formula  symmetry  case  method  remark  result
MgSe0.875S0.125–Ga0.6875In0.3125As heterointerface, strained to InP (001)  -  -  ML-HSE06+SOC  this method failed a lab check  band offset VBM(MgS0.125Se0.875) − VBM(In0.3125Ga0.6875As) -1.89 eV
HfSiO4  I41/amd  Zr on Hf's site  ML-PBE0  further charges may be stable  (0/+) charge transition level above the VBM 0.95 eV